Estimates, from a fitted model

Each compound, then its ML-estimated Debye temperature [K]
Co3In2Ge6O18 = 453
InFeSnAu2 = 169
GaCo5Ir2O11 = 424
Nb0.91Hf0.09 = 246
Hf3.7Ge0.3 = 237
LuMgO4 [F-43m, cubic] = 455
TaMnSi = 419
PtF = 191
Al0.4B0.6 = 818
Cu0.84Nb0.16 = 344
Tb3IrSi = 220
SrZrH6O6 [P21/c, monoclinic] = 402
K2ZrBr2Cl4 = 173
Ta4Co3Te16 = 169
LiTe2As = 182
Al0.98As0.81Te0.968Se0.242 = 233
LiLu4Fe7P11 = 448
Ga2MgInGeAs5 = 290